This document contains no calculations or measurements, only machine-learned estimates of what each named method would give. Some random noise has been added.

Entry for Ba on a host lattice site and B on the Si sublattice side by side in Si: estimated HSE06 pair stabilization energy (energy saved by combining two neutral defects into a neutral complex) = 0.98 eV.
The value we adopt for the estimated r2SCAN segregation energy of a single Cr interstitial at the interface that Si(001) forms with Zr2Cu (remark: an idealized interface) is -2.0 eV.
The estimated r2SCAN value of the interface segregation energy (lowest-energy interface site minus semiconductor bulk site) for substitutional Te on the Si site at the junction of LaGe and Si(110) (remark: an idealized interface) is -2.38 eV.
Q: What is the estimated HSE06 interstitial-to-cluster binding energy for interstitial Ti held at a vacancy decorated with four N on adjacent substitutional sites in Si (remark: all defects neutral)? A: about 0.7 eV.
The estimated HSE06 number for the neutral-pair binding energy of the nearest-neighbour configuration of the Cl-on-O substitution and substitutional Te on the O site in β-Ga2O3 is -0.5 eV.
With estimated r2SCAN, the interfacial segregation energy (energy at the preferred interface site, taking the semiconductor interior as zero) for the TiGe2/Ge(111) heterointerface hosting a single Mo interstitial (remark: an idealized interface) is -2.7 eV.
Note on one P atom in place of a host N atom and a vacant N site side by side in bulk hexagonal BN: association energy (energy released on pairing, with all species neutral) with estimated HSE06 is 1.8 eV.
Applied to Pt at an interstitial site at the plane of contact between Cd and Ge(001) (remark: an idealized interface), estimated r2SCAN gives the segregation energy as -2.1 eV.
Estimated r2SCAN predicts the work of separation (relaxed, with the impurity staying on whichever surface gives the lower energy) for the Tl(0001)/W2C(101) (ζ-Fe2N structure) interface after the addition of 2.4 atoms/nm² of B (remark: not checked against measurements) to be 1.23 J/m².
The table lists the estimated r2SCAN+rVV10 relaxed work of separation for the In(101)/ZrC(001) (rock salt structure) interface after the addition of S at an areal density of 6.3 nm^-2 (remark: this method has passed no lab check, and failed one on pairs that react) as about 0.6 J/m².
Going by estimated r2SCAN, the segregation energy (negative when the best interface site is more stable than a site inside the semiconductor) for the Na (bcc)/Ge(111) interface with the S-on-Ge substitution (remark: an idealized interface) should be about -3.80 eV.
Result for germanium with one Al atom in place of a host Ge atom sitting right next to Cu at an interstitial site, estimated HSE06 level, complex binding energy (sum of the two neutral formation energies minus that of the neutral pair): 1.2 eV.
Estimated HSE06 pairwise binding energy for the nearest-neighbour pair of the W interstitial and one Ru atom in place of a host Ge atom in SiGe (F-43m) (remark: all defects neutral): about 1.5 eV.
The estimated HSE06 result for the neutral-pair binding energy (positive when the pair is more stable than its separate neutral parts) of S occupying one N site and interstitial F side by side in wurtzite GaN is 3.2 eV.
Property: segregation energy (final minus initial energy as the dopant leaves the semiconductor interior for the best interface site); system: the Mg_Ge substitutional defect at the interface between Zr2Si and Ge(111) (remark: an idealized interface); estimated r2SCAN value: -1.58 eV.
The pair binding energy for a single Pt interstitial adjacent to Pt at an interstitial site in Si (Fd-3m) (remark: all defects neutral), according to estimated HSE06, is 0.63 eV.
